Calculated results with some random noise added

## 2H-AlN, vacancy on the N sublattice directly beside Be at a site normally held by Al
approximate HSE06 results
complex binding energy, Be_Al(-1) + v_N(+1) → Be_Al–v_N(0): 1.35 eV